Within ML-r2SCAN, crystalline RuTc on amorphous ZrO2 with 7 O/nm² between them (remark: a learned potential made the glass) is found to have a unrelaxed work of separation of 2.04 J/m².

MgV2O2(GaO3) in Pbam was studied in ML-r²SCAN+U, where its bulk modulus equals 183 GPa.

Within ML-r²SCAN+rVV10, amorphous Y65Sc35 oxide (remark: a learned potential made the glass) is found to have a formation energy of -3.77 eV/atom.

amorphous As49Y39Ta12 oxynitride with 12% N was studied in ML-r2SCAN (remark: a learned potential made the glass), where its formation energy equals -2.61 eV/atom.

Within ML-r2SCAN, Ba5InGa2 in I4/mcm is found to have a plasma frequency of 1.53 eV.

The (010) surface of Ba2AuZrTe5 in Cmc21 was studied in an ML model of the study of adsorption in HSE06 (starting from r²SCAN's structures), where its adsorption energy of F by HSE06 equals -0.42 eV.

AlGaAs2(110) covered by Mo2N was studied in ML-r2SCAN, where its interface energy equals 1.27 J/m².

K3NaLa4Se8 in P1 was studied in ML-r²SCAN+rVV10, where its bulk modulus equals 37.0 GPa.

Within ML-r2SCAN, a Sn/amorphous HfSiO4 stack (remark: a learned potential made the glass; this method failed a lab check) is found to have an effective work function of 4.39 eV.

calcium sulfite hemihydrate (Ca2(SO3)2·H2O) was studied in ML-r2SCAN, where its hole mass equals 8.5 m_e.

Ge(001) covered by LaSn3 was studied in ML-r²SCAN with HSE06 band edges (remark: this method failed a lab check), where its electron barrier equals 0.33 eV.

Within ML-HSE06, TlPuO4 in C2/m is found to have a predicted band gap of 2.06 eV.